# Machine-learning estimates (not calculations)

| compound | space group | method | sum of IR intensities [km/mol] |
|---|---|---|---|
| ZnGa₄O₇ | Pnc2 | ML-DFT-r2SCAN | 6479 |
| Rb2SrP4O12 | I-4 | ML-DFT-r2SCAN | 11443 |
| PbTiO₄ | I4₁/a | ML-DFT-r2SCAN | 7486 |
| Ra₂Cu(AsO₄)₂ | C2 | ML-r2SCAN and HSE06 | 6027 |
| Ba₂HoAg₅S₆ | C2/m | ML-DFT-r2SCAN | 4301 |
| Dy₂O₂(CN₂) | P-3m1 | ML-DFT-r2SCAN | 7398 |
| LiK₃Mo₂O₈ | Cc | ML-DFT-r2SCAN | 5974 |
| Cs2HgCl4 | P-1 | ML-r2SCAN+U+rVV10 and HSE06 | 588 |
| CoMnCeO₄ | Cmcm | ML-r2SCAN+U and HSE06 | 6103 |
| LaPtF₇ | P2₁/c | ML-DFT-r2SCAN | 2703 |
| NiV₂Cl₆ | R-3 | ML-r2SCAN+U+rVV10 and HSE06 | 1009 |
| Ca₁₀V₃As₂O₂₀ | Pm | ML-r2SCAN+U and HSE06 | 28302 |